ML estimates (not calculations):

Tl₂CuAsO₄ (P2₁, no. 4)
functional: ML-r2SCAN+U
universal anisotropy index A^U: 1.3

In₂SbSe₂ (R3̄m, no. 166)
functional: ML-r2SCAN+rVV10
universal anisotropy index A^U: 2.1

TbSb₂ (P2₁/c, no. 14)
functional: ML-r2SCAN
universal anisotropy index A^U: 0.4

Ag₂Pb(NO₂)₄ (P2₁/c, no. 14)
functional: ML-r2SCAN
universal anisotropy index A^U: 1.3

CaPd₂GaSi (P4/nmm, no. 129)
functional: ML-r2SCAN
universal anisotropy index A^U: 0.9

Cs2MgO2 (I4/mmm)
functional: ML-r2SCAN+U+rVV10
universal anisotropy index A^U: 5

MgSnN₂ (I4̄2d, no. 122)
functional: ML-r2SCAN
universal anisotropy index A^U: 1.6

MgCaS₂ (R3m, no. 160)
functional: ML-r2SCAN+rVV10
universal anisotropy index A^U: 0.4